Estimates only: a machine-learned model predicted what each named method would give, and no value below is a calculation or measurement. Some random noise has been added.

The ML-predicted HSE06 hybrid DFT result for the association energy for neutral defects (positive if bound) of interstitial Fe next to interstitial N in anatase TiO2 (I41/amd) is 3.28 eV.
When a defect pair of S incorporated on the P sublattice and Y incorporated on the In sublattice (S_P–Y_In) in InP is treated with ML-predicted HSE06 hybrid DFT, the complex binding energy (positive = bound) for neutral defects is 1.0 eV.
For a complex of B on the Ti site and the N interstitial in tetragonal O3SrTi, the binding energy (positive = bound) for neutral defects at the ML-predicted HSE06 hybrid DFT level of theory is 1.3 eV.
Note that the ML-predicted HSE06 hybrid DFT binding energy (energy released on pairing) for neutral defects for Si on S's site next to interstitial Li in 2H-WS2 (P63/mmc) is 1.0 eV.
The ML-predicted HSE06 hybrid DFT prediction for the E_bind for neutral defects (positive if bound) of gallium-site germanium paired with a nickel interstitial defect in CuAu-I ordered In₀.₅Ga₀.₅As (ordered mixed crystal) is 0.4 eV.
The short answer is that the ML-predicted HSE06 hybrid DFT complex binding energy for neutral defects (energy cost of separating the pair) for interstitial Co next to interstitial Na in wurtzite ZnO (P63mc) is 1.32 eV.
Within the ML-predicted HSE06 hybrid DFT approximation, the association energy (positive if bound) for neutral pair from neutral constituents for the (P_Hf + F_i) complex in monoclinic hafnium dioxide takes the value about 4.42 eV.
Next is a bromine–nickel defect pair (Br_S–Ni_W) in 2H-WS2, where ML-predicted HSE06 hybrid DFT puts the pairing energy (neutral pair from neutral constituents, energy cost of separating the pair) at 1.9 eV.
Note that the ML-predicted HSE06 hybrid DFT pairing energy for neutral defects (isolated defects minus complex) for the C_O-Nᵢ complex in tetragonal GeO₂ is about 4.0 eV.
For a system consisting of interstitial Al next to interstitial Co in wurtzite AlN (P63mc), the ML-predicted HSE06 hybrid DFT pair binding energy for neutral pair from neutral constituents (energy cost of separating the pair) is about 0.7 eV.
The ML-predicted HSE06 hybrid DFT number for the complex binding energy for neutral defects (> 0 is attractive) of Fe at the Ce position neighboring an Au interstitial in ceria (ceric oxide) is 3.64 eV.
For interstitial Hf next to interstitial Hf in 4H-SiC (P63mc), the complex binding energy (> 0 is attractive) for neutral pair from neutral constituents expected from ML-predicted HSE06 hybrid DFT is about 2.4 eV.
With exchange and correlation described by ML-predicted HSE06 hybrid DFT, the binding energy (positive if they attract) (between neutral defects) for a complex of a Sc interstitial and substitutional S on the N site in c-BN is 1.1 eV.
The predicted association energy (> 0 is attractive) for neutral defects for a Ba–Se defect pair (Ba_Ti–Se_O) in anatase TiO2, using ML-predicted HSE06 hybrid DFT, is 1.2 eV.
Entry for a niobium–tungsten defect pair (Nbᵢ–Wᵢ) in HfO₄Si (I4₁/amd): ML-predicted HSE06 hybrid DFT binding energy (positive if they attract) (between neutral defects) = 1.5 eV.
[ML-predicted HSE06 hybrid DFT] The binding energy (positive if they attract) (between neutral defects) for N on O's site next to interstitial N in β-Ga2O3 (C2/m) is 3.0 eV.
With ML-predicted HSE06 hybrid DFT, the binding energy (drop in energy from two distant neutral defects to one neutral pair) for the nearest-neighbour pair of a vacancy left by a missing S atom and substitutional Li on the Mo site in molybdenum disulfide monolayer is about 2.6 eV.
In the case of a pair made of F-site Bi and Au at an interstitial site (Bi_F–Auᵢ) in cubic calcium fluoride, the binding energy Eb (energy cost of separating the pair) for neutral defects from ML-predicted HSE06 hybrid DFT is about 2.0 eV.
